Output of a DFT surrogate for real and hypothetical materials (not first-principles results)

[ML-r2SCAN] Mg16Se13Te3 (space group P63/mmc), (11-20) surface: surface energy = 0.6 J/m2
[ML-r2SCAN] Cd11Sr(301) (space group I41/amd, tetragonal): surface energy = 0.7 J/m2
[ML-r2SCAN] Ir2BaB2(001) (space group I4/mmm, tetragonal): surface energy = 0.9 J/m2
[ML-r2SCAN] VSbW3O12(10-2) (space group P21, monoclinic): surface energy = 0.5 J/m2